README: all listed values are machine-learned estimates of what the stated method would give and should not be cited as calculations or measurements. Some random noise has been added.

The surrogate HSE06 number for the pairwise binding energy of the Cu interstitial and one Fe atom in an interstitial position side by side in anatase TiO2 (remark: all defects neutral) is -0.28 eV.
For interstitial Na paired with C at a site normally held by N at nearest-neighbour distance in Si2N2O (remark: all defects neutral), the surrogate HSE06 pair binding energy is about 4.6 eV.
The short answer is that the surrogate HSE06 neutral-pair binding energy for an extra N atom on the monolayer paired with a single C adatom at nearest-neighbour distance in monolayer MoTe2 is about 1.7 eV.
Our surrogate HSE06 estimate of the pair dissociation energy (energy needed to split the neutral pair into isolated neutral defects) for the 1NN complex of the P-on-Se substitution with a single Se vacancy in monolayer MoSe2 is 1.5 eV.
Surrogate HSE06 puts the neutral binding energy (referenced to the two isolated neutral defects, positive if pairing is favoured) for a complex of W at a site normally held by Mo and the Ru_Mo substitutional defect at nearest-neighbour separation in monolayer MoS2 at 1.1 eV.
